Crystal  Space group  Case  Functional  γ_surf [J m-2]
NaHoCl4  P-1  (010) surface  ML-r²SCAN+rVV10  0.3
HfBaGeO₅(010) surface  C2/c  -  ML-r²SCAN  1.0
BiZrMg(001) surface  P4/nmm  -  ML-r²SCAN  0.4
RbSc4Mo3Au3O17  C2221  (150) surface  ML-r²SCAN  0.6
Cu2HgSnTe2S2  C2  (001) surface  ML-r²SCAN+rVV10  0.5
NaMgP  P4/nmm  (100) surface  ML-r²SCAN+D4  0.8
Fe₅MnSi₄(310) surface  P4/m  -  ML-r²SCAN  1.8
Sn₄AsP₃(0001) surface  R-3  -  ML-r²SCAN+rVV10  0.2
La8Li4Ti4GeAs3N12  P4mm  (210) surface  ML-r²SCAN  1.1
Be3Ru2Te6  R-3c  (10-14) surface  ML-r²SCAN  0.4
CuPd₃Er₄(001) surface  Pmm2  -  ML-r²SCAN  1.1
TlLaCr2O8  P4/nnc  (110) surface  ML-r²SCAN+U  0.4
Pt₃O₂(0001) surface  R-3c  -  ML-PBEsol  0.9
AlNbMgP₂O₁₀(102) surface  P-1  -  ML-r²SCAN  0.8
InNiBIrOs(310) surface  I-43m  -  ML-r²SCAN  1.8
W₂₀Hg₇SnC₁₂(01-12) surface  R-3m  -  ML-PBEsol  1.9
InPt2B2  P4/nmm  (201) surface  ML-r²SCAN+rVV10  1.1
SnCd₃Hg₃TlSi₃Se₁₂(100) surface  P1  -  ML-r²SCAN+rVV10  0.3
BeSrF₄(-111) surface  P1  -  ML-r²SCAN+rVV10  0.6
Be6CuP  R-3m  (0001) surface  ML-PBEsol  0.9
AgSbTiS₃(011) surface  C2/c  -  ML-r²SCAN+rVV10  0.4
H₁₆C₁₇N₅O₅(100) surface  Cc  -  ML-r²SCAN+rVV10  0.1
Ti₂HfO₂(130) surface  Cmmm  -  ML-r²SCAN  1.8
ZnGeSb2  I-42d  (101) surface  ML-r²SCAN+rVV10  0.7
Os₃Tc₂N(10-10) surface  P-6m2  -  ML-r²SCAN  3.2
Zn₈Co₄Y(100) surface  I4/mmm  -  ML-r²SCAN  1.5
GeAsTe(100) surface  C2/m  -  ML-r²SCAN+rVV10  0.2
CoRh₃Sm₂(20-25) surface  R-3m  -  ML-r²SCAN  1.7
Y5Ir2Zn4  Pbam  (100) surface  ML-r²SCAN  1.3
Bi3Cu3S8  R-3m  (10-14) surface  ML-r²SCAN+rVV10  0.4
Na6La3AgSeO7  P4/nmm  (103) surface  ML-r²SCAN+rVV10  0.8
Ga₅Si₃(112) surface  I4/mcm  -  ML-r²SCAN  0.5